Approximate values from a learned model for possibly hypothetical materials.

Compound & Functional & Remark & Electron barrier from the first layer into the second [eV] \\
\hline
Al0.3125Ga0.6875P/AlSb on Al0.9375Ga0.0625P(110) & ML-HSE06 + SOC & this method failed a lab check & -0.61 \\
In$_{0.0625}$Al$_{0.9375}$As$_{0.8125}$P$_{0.1875}$/CdSe heterojunction, pseudomorphic on InAs$_{0.25}$P$_{0.75}$(001) & ML-HSE06 + SOC & this method failed a lab check & -0.72 \\
In$_{0.5625}$Ga$_{0.4375}$As/AlAs$_{0.125}$Sb$_{0.875}$ heterojunction, pseudomorphic on InP(001) & ML-HSE06 + SOC & this method failed a lab check & 0.90 \\
In$_{0.125}$Ga$_{0.875}$As$_{0.25}$Sb$_{0.75}$/In$_{0.5}$Al$_{0.1875}$Ga$_{0.3125}$As heterojunction, pseudomorphic on Al$_{0.5}$Ga$_{0.5}$Sb(001) & ML-HSE06 + SOC & this method failed a lab check & -0.27 \\